Calculated results with some random noise added

## monoclinic HfO2 (space group P21/c), lutetium–tungsten complex (Lu_{Hf}–W_{Hf})
approximate hybrid DFT (HSE06) results
pairing energy (Lu_{Hf}′ + W_{Hf}^{•} ⇌ (Lu_{Hf}–W_{Hf})^{×}, energy released on pairing): 0.07 eV